Machine-learning estimates, not calculations

* cubic GaAs, germanium-for-gallium substitution adjacent to the oxygen interstitial: ML-hybrid DFT (HSE06) pair binding energy (positive means attraction) for Ge_Ga[+1] + O_i[0] -> (Ge_Ga-O_i)[+1] 0.08 eV
* zincblende SiC, magnesium-for-carbon substitution adjacent to a sulfur-for-carbon substitution: ML-estimated hybrid DFT (HSE06) pair binding energy (positive means attraction) for neutral pair from neutral constituents 3.23 eV